Estimates from a network trained on simulations for real and hypothetical materials.

[ML-r2SCAN+rVV10] Cd₃Fr₃Na₃S₆SeSi (I-4m2, no. 119): static dielectric constant = 10.1
[ML-r2SCAN+U, with HSE06's ε∞] Al₂BiO₉S₃V₃ (I-4m2, no. 119): static dielectric constant = 17.3
[ML-r2SCAN+rVV10] C₆H₃O₄N₂Cl (C2/c, no. 15): static dielectric constant = 4.72
[ML-r²SCAN] SrSn(SO4)3 (R3c): static dielectric constant = 6.42
[ML-r2SCAN+U] Co3Zn2Cu3Ti4O12 (Cmcm): static dielectric constant = 20.9
[ML-r2SCAN and HSE06] KLa₂O₆Os (P2₁/c, no. 14): static dielectric constant = 18.1
[ML-HSE] O₈PdTi₃ (P2, no. 3): static dielectric constant = 54.8
[ML-r2SCAN+U and HSE06] AuZrF6 (P-1): static dielectric constant = 7.7